Approximate values from a learned model (not calculations).

amorphous Hf45Al31Si24 oxide / ML-r2SCAN+rVV10 (remark: a learned potential made the glass) / formation energy -3.38 eV/atom
Hf$_{29.3}$La$_{7.8}$Si$_{2}$O$_{34.1}$N$_{26.8}$ glass / ML-r2SCAN+rVV10 (remark: a learned potential made the glass) / formation energy -2.79 eV/atom
Sn-Al-Zn-In-O glass (cation ratio Sn:Al:Zn:In = 69:20:6:5) / ML-r2SCAN+rVV10 (remark: a learned potential made the glass) / formation energy -1.99 eV/atom
W-Ge-Ga-O glass (cation ratio W:Ge:Ga = 44:32:24) / ML-r2SCAN+rVV10 (remark: a learned potential made the glass) / formation energy -2.01 eV/atom
Nb-Ti-La-O glass (cation ratio Nb:Ti:La = 43:42:15) / ML-r2SCAN+rVV10 (remark: a learned potential made the glass) / formation energy -3.19 eV/atom
Hf-Ge-Zn-O glass (cation ratio Hf:Ge:Zn = 50:32:18) / ML-r2SCAN+rVV10 (remark: a learned potential made the glass) / formation energy -2.76 eV/atom
In-Se-S glass (46 at.% Se and 6 at.% S, balance In) / ML-r2SCAN+rVV10 (remark: a learned potential made the glass) / formation energy -0.54 eV/atom
Zn-Si-W-O glass (cation ratio Zn:Si:W = 60:30:10) / ML-r2SCAN+rVV10 (remark: a learned potential made the glass) / formation energy -2.19 eV/atom
Se-Ag glass (48 at.% Ag, balance Se) / ML-r2SCAN+rVV10 (remark: a learned potential made the glass) / formation energy -0.03 eV/atom
Hf-Lu-Al-O glass (cation ratio Hf:Lu:Al = 66:27:7) / ML-r2SCAN+rVV10 (remark: a learned potential made the glass) / formation energy -3.73 eV/atom
amorphous Ca79N21 at 3.021 g/cm³ / ML-r2SCAN+rVV10 (remark: a learned potential made the glass) / formation energy -0.23 eV/atom
Si$_{30.8}$La$_{7.5}$B$_{3.3}$O$_{19.3}$N$_{39.1}$ glass / ML-r2SCAN+rVV10 (remark: a learned potential made the glass) / formation energy -1.79 eV/atom
Te-Se-Si glass (30 at.% Se and 7 at.% Si, balance Te) / ML-r2SCAN+rVV10 (remark: a learned potential made the glass) / formation energy 0.03 eV/atom
Hf-Ga-Si-O glass (cation ratio Hf:Ga:Si = 75:13:12) / ML-r2SCAN+rVV10 (remark: a learned potential made the glass) / formation energy -3.44 eV/atom
Si-N-O-H glass (43 at.% N, 5 at.% O and 4 at.% H, balance Si, mass density 2.879 g cm⁻³) / ML-r2SCAN+rVV10 (remark: a learned potential made the glass) / formation energy -0.94 eV/atom
Hf$_{20.6}$Al$_{9.2}$Ta$_{7}$O$_{44.9}$N$_{18.3}$ glass / ML-r2SCAN+rVV10 (remark: a learned potential made the glass) / formation energy -2.88 eV/atom
amorphous Al64Y19Pb17 oxide / ML-r2SCAN+rVV10 (remark: a learned potential made the glass) / formation energy -3.09 eV/atom
amorphous As55Ge5Nb40 / ML-r2SCAN+rVV10 (remark: a learned potential made the glass) / formation energy -0.38 eV/atom
glassy Mn-Ni-Hf (31 at.% Ni and 12 at.% Hf, balance Mn) / ML-r2SCAN (remark: a learned potential made the glass) / formation energy -0.04 eV/atom
amorphous Ge27Sb28Se31Te14 / ML-r2SCAN+rVV10 (remark: a learned potential made the glass) / formation energy -0.04 eV/atom
amorphous Ge29Sn62Te9 / ML-r2SCAN+rVV10 (remark: a learned potential made the glass) / formation energy 0.15 eV/atom
glassy Sn$_{3}$Sb / ML-r2SCAN+rVV10 (remark: a learned potential made the glass) / formation energy 0.11 eV/atom
amorphous B55La25H11N9 at 2.865 g/cm³ / ML-r2SCAN+rVV10 (remark: a learned potential made the glass) / formation energy -0.38 eV/atom
Al$_{21.7}$Si$_{7.1}$Zr$_{6.7}$Hf$_{1.9}$O$_{59.4}$N$_{3.1}$ glass / ML-r2SCAN+rVV10 (remark: a learned potential made the glass) / formation energy -3.15 eV/atom